# Estimates from a network trained on simulations for known or invented materials

When the (112) surface of ZnBeSi2N4 in I-4 is calculated with ML-DFT (r2SCAN), the surface energy per unit area is 2.92 J m⁻². We ran ML-DFT (r2SCAN) on As6OsPSi12Ti3(11-20) surface in R-3, no. 148 and found that its surface energy per unit area is 1.09 J m⁻². When the (110) surface of EuMoP3 in Imma is calculated with ML-DFT (r2SCAN), the surface energy per unit area is 0.80 J m⁻². We ran ML-DFT (r2SCAN) on the (112) surface plane of LaCs2 intermetallic in I4_1/amd, no. 141 and found that its surface energy per unit area is 0.18 J m⁻².